Estimates, from a fitted model

For each compound: ML-estimated workfunction [eV]; ML-estimated formation enthalpy per atom [eV per atom]; ML-estimated θ_D [kelvin]
PrIr₁.₆₅₆Rh₀.₁₄₄Eu₂: 2.75 -0.52 156
SnS₆As₂: 5.13 -0.25 209
EuOsIr: 3.22 -0.33 213
Ho2Sb3Te3H9: 4.39 -0.32 198
K₃Cu₂Cl₇: 5.41 -1.53 197
TlBi0.41Sb0.59Te2: 4.76 -0.24 160
Ir₂Rh: 5.50 0.00 439
CuBi(AsSe₃)₂: 5.30 -0.19 175
Ir0.98Pd0.02La2: 2.59 -0.58 162
Nb₂GeSe₄: 4.59 -0.86 257
K12BaCu2Ge4Se16: 3.93 -1.10 186
TlBi₀.₀₆Sb₀.₉₄Te₂: 4.74 -0.23 162
Ag0.99Cu0.01Fe2As2: 4.50 -0.09 265
Te₄C: 4.49 0.32 151
MgCo₂Fe₁₄: 4.24 0.00 430
CaO₆: 5.51 -0.84 310
Ti₀.₈Zr₀.₂C₀.₉₆: 4.24 -0.97 849
Yb0.93NdGe0.931Si0.049: 2.49 -0.82 222
DyMgTb: 3.17 -0.10 190
Cs₂AgMoF₆: 4.01 -2.59 201
NiPt₆Ge₂: 5.17 -0.35 247
Nb₁₇S₁₅: 4.14 -1.03 420
CaH₆ (#221): 4.22 -0.18 489
BaCo₆: 3.04 0.05 291
Cs₀.₉Au₀.₁Fe₂As₂: 1.69 -0.37 249
Cd0.7Fe0.3S1.33: 5.03 -0.59 234
Zn₁₁Ru₂: 4.29 -0.16 334
Li₂In₂Te₄P₂O₁₅: 5.27 -1.79 314
SbBr: 4.93 -0.40 134
TlBi0.55Sb0.45Te2: 4.75 -0.25 158
Ca₄BaGe₂N₆: 3.55 -0.94 413
Sn₀.₀₅Mg₀.₉₅ (#194): 3.65 -0.04 367